At the ML-r2SCAN meta-GGA level, Ni1 Pd2 Te4 (C2/m) shows an estimated bandgap of 0.00 eV.
At the ML-r2SCAN+U level, ZnCr2GeO6 (R3) shows an estimated bandgap of 2.91 eV.
At the ML-r2SCAN+rVV10 level, C₃₀H₂₄N₄O₂ (P1) shows an estimated bandgap of 2.82 eV.
According to ML-r2SCAN meta-GGA, Mg4 Pd5 Pt10 Zr1 (I4/mmm) has an estimated bandgap of 0.00 eV.
At the ML-r2SCAN meta-GGA level, Ag1 La1 Sb1 (P6₃/mmc) shows an estimated bandgap of 0.00 eV.
According to ML-r2SCAN meta-GGA, In1 S4 Sn1 Zn1 (Imma) has an estimated bandgap of 0.00 eV.
At the ML-r2SCAN meta-GGA level, P3 Si1 (Pmm2) shows an estimated bandgap of 0.00 eV.
According to ML-r2SCAN meta-GGA, Al3 Ge5 La3 Mn4 Na1 (P4/mmm) has an estimated bandgap of 0.00 eV.
At the ML-r2SCAN meta-GGA level, Co4 Mg1 Mn6 V8 Zr4 (Pm) shows an estimated bandgap of 0.00 eV.
According to ML-r2SCAN meta-GGA, Co2 O5 V1 (Pca2₁) has an estimated bandgap of 0.27 eV.
According to ML-r2SCAN meta-GGA, K2La4Mo2Pt3O14 (P-1) has an estimated bandgap of 0.12 eV.
According to ML-r2SCAN meta-GGA, Ag4 Al1 Ca2 Cu15 In3 Y9 (P4/mmm) has an estimated bandgap of 0.00 eV.
At the ML-r2SCAN meta-GGA level, Ga5 Rh1 Sc3 (Amm2) shows an estimated bandgap of 0.00 eV.
At the ML-r2SCAN meta-GGA level, Ga1 Mg3 Ni2 Y2 (P1) shows an estimated bandgap of 0.00 eV.
According to ML-r2SCAN+U, Cr3 Fe4 Ni1 Se12 (P-1) has an estimated bandgap of 0.00 eV.
According to ML-r2SCAN meta-GGA, Ga2 La1 Na1 Zn1 (Imm2) has an estimated bandgap of 0.00 eV.